Learned estimates of DFT results for materials that may not exist

ML-r2SCAN gives PtSn2 on CdZnTe2(110) an energy per unit interface area of 0.68 J/m^2.
ML-r2SCAN gives a W contact to ZnO(0001) an energy per unit interface area of -0.11 J/m^2.